Machine-learning estimates for possibly hypothetical materials:

Calculations on tetragonal Ir₄Ag (I4/m) with ML-r2SCAN yield a C12 of 198 GPa.

Calculations on hexagonal Mn₃Ti₃SiAs₂ (P-62m) with ML-r2SCAN yield a C12 of 69 GPa.

With ML-r2SCAN, we obtain for trigonal Pd₇CrSb₂ (P-3m1) a C12 of 128 GPa.

With ML-r²SCAN+rVV10, we obtain for tetragonal Al₁₂Cs₃O₅N₉ (P-42m) a C12 of 71 GPa.

Calculations on orthorhombic Al₂MnSeO₈ (Cmmm) with ML-r²SCAN+U yield a C12 of 17 GPa.

Calculations on orthorhombic Al₃Ta₁₂Hf₈Y₂O₁₅ (Pmmm) with ML-r2SCAN yield a C12 of 124 GPa.

With ML-r²SCAN+rVV10, we obtain for orthorhombic Ba₃SiTe₅ (Pnma) a C12 of 18 GPa.

Calculations on trigonal TaPaZr₂Sr₃N₈ (P-3m1) with ML-r2SCAN yield a C12 of 95 GPa.

With ML-r2SCAN, we obtain for tetragonal Ni₂Mg₄YBa (P-42m) a C12 of 29 GPa.

With ML-r2SCAN, we obtain for VSe (R3m) a C12 of 39 GPa.

Calculations on orthorhombic Zr₃C₂N (Immm) with ML-r2SCAN yield a C12 of 115 GPa.

Calculations on Ba3Pd2Mn7 (Pm) with ML-r²SCAN+rVV10 yield a C12 of 25 GPa.

Calculations on orthorhombic AuRh₂V₃ (Cmmm) with ML-r2SCAN yield a C12 of 118 GPa.

With ML-r2SCAN, we obtain for tetragonal K₂GeWO₅ (I4₁22) a C12 of 44 GPa.

Calculations on La2AlPtP2 (P-6m2) with ML-r2SCAN yield a C12 of 80 GPa.

Calculations on triclinic Pt₇Sr₂O₁₈ (P-1) with ML-r2SCAN yield a C12 of 96 GPa.

With ML-r2SCAN, we obtain for tetragonal Ni₅NbSc₄ (P4/mmm) a C12 of 99 GPa.

With ML-r²SCAN+rVV10, we obtain for tetragonal NiBeTe (P4mm) a C12 of 46 GPa.

With ML-r2SCAN, we obtain for monoclinic Cr₂CuF₈ (P2₁/c) a C12 of 28 GPa.

With ML-r²SCAN+U, we obtain for monoclinic Ga₃KO₇ (P2₁) a C12 of 44 GPa.

Calculations on monoclinic Na₂Mg₃F₈ (C2/m) with ML-r²SCAN+rVV10 yield a C12 of 33 GPa.

With ML-r²SCAN+rVV10, we obtain for triclinic BiSrS₂F (P-1) a C12 of 26 GPa.

Calculations on orthorhombic La₂Ge₂Pd (Cmmm) with ML-r²SCAN+rVV10 yield a C12 of 54 GPa.

With ML-r2SCAN, we obtain for tetragonal TiZrY₂N (P4) a C12 of 55 GPa.